Surrogate-model predictions

- monoclinic HfO2 (space group P21/c), B on Hf's site next to a vacancy of O: ML-DFT-HSE06 binding energy (positive if they attract) (B_Hf(-2) + v_O(-1) → B_Hf–v_O(-3)) 0.91 eV